crystal & space group & method & result \\
\hline
Ca$_{2}$SeS & P6$_{3}$/mmc & ML-HSE & predicted E$_{gap}$ 3.1 eV \\
NiSi contact on F-terminated diamond (111) & - & ML-r²SCAN & interface energy -3.8 J/m^2 \\